Crystal  Space group  Functional  Resistivity times mean free path along best axis [×10⁻¹⁶ Ω m²]
GaMg3Zn  C2/m, monoclinic  ML-r2SCAN  10.8
Be2InSb3Sn9  Immm, orthorhombic  ML-r²SCAN+rVV10  26.7